Machine-learning estimates, not calculations

Calculations on Ge_{C}-F_{i} in 4H-SiC with surrogate HSE06 hybrid DFT yield an Eb (energy released on pairing) for Fermi level at the conduction band minimum of 0.24 eV. With ML-estimated HSE06 hybrid DFT, we obtain for Lu_{Hf}-V_{Hf} in HfO2 (Pca2_1, No. 29) (remark: shallow levels aren't counted) a (0/-1) thermodynamic transition level below the conduction band edge of 5 eV.